| compound | symmetry | theory | electron polaron binding [meV] |
|---|---|---|---|
| RbNaZrO$_3$ | #63 | ML-r2SCAN | 166 |
| MgCd$_2$O$_3$ | #44 | ML-r2SCAN | 44 |
| SbTeI | Pnma | ML-r2SCAN+rVV10 and r2SCAN | 16 |
| GdBiO$_4$ | #13 | ML-r2SCAN | 65 |
| Sc$_8$Te$_3$Se$_6$S$_3$ | #1 | ML-r2SCAN+rVV10 and r2SCAN | 44 |
| Na$_2$PbO$_3$ (sodium metaplumbate) | #14 | ML-r2SCAN | 84 |
| RbSm(SiO$_3$)$_2$ | #15 | ML-r2SCAN | 154 |
| Zn$_3$MgSe$_4$ | #215 | ML-r2SCAN | 15 |
| Cs$_3$KNp$_2$Te$_6$ | #4 | ML-r2SCAN | 68 |
| AuSbSe$_4$ | #2 | ML-r2SCAN+rVV10 and r2SCAN | 9 |
| Zn$_3$HgSe$_4$ | #215 | ML-r2SCAN | 9 |
| Dy$_3$Y$_3$Al$_{10}$Te$_{24}$ | #65 | ML-r2SCAN | 23 |